# Values estimated by a neural network (not simulated directly)

Al0.375Ga0.625Sb–In0.75Al0.1875Ga0.0625As heterointerface on a (001) GaSb substrate
functional: ML-HSE06 with spin–orbit coupling
estimated band gap Eg of the first layer: 1.05 eV

AgSr2O2F (R-3m, #166)
functional: ML-DFT (r2SCAN)
wavenumber of the highest-lying longitudinal polar phonon: 597 cm⁻¹

double perovskite TaAlCa2O6
functional: ML-DFT (r2SCAN)
B/G ratio: 1.69

intermetallic Sr2Rh2Ru (C2/m, #12)
functional: ML-DFT (r2SCAN)
hyperbolic bandwidth: 0.000 eV

Y2Ni4Ge3Sb (P-4m2)
functional: ML-DFT (r2SCAN)
stiffness matrix element C44: 51.2 GPa

AlY2S2BrCl4 (P-1, #2)
functional: ML-r²SCAN+rVV10
mean sound velocity vm: 1.93 km/s

intermetallic NbCu3IrPt7 (Pm, #6)
functional: ML-DFT (r2SCAN)
energy of the lowest-lying plasmon: 21.6 eV

intermetallic ZrTa3Cr4 (I4/mmm, #139)
functional: ML-DFT (r2SCAN)
RMS Fermi velocity: 4.12 ×10⁵ m/s

rubidium gallium oxide Rb3GaO3 (P2_1/c, #14)
functional: ML-DFT (r2SCAN)
vibrational free energy F_vib at T = 1000 K: -384 meV/atom

KAg2Se2 (I4/mmm), neutral K vacancy
functional: ML-DFT (r2SCAN)
vacancy-induced change in total magnetic moment: 0.000 μB

potassium rhodium oxide K4Rh2O5 (P2_1/c, #14)
functional: ML-hybrid DFT (HSE06)
electronic polarizability: 22.0 Å³ per formula unit

CsK2Hg6F21 (Cmmm)
functional: ML-r²SCAN+rVV10
hyperbolic bandwidth: 0.476 eV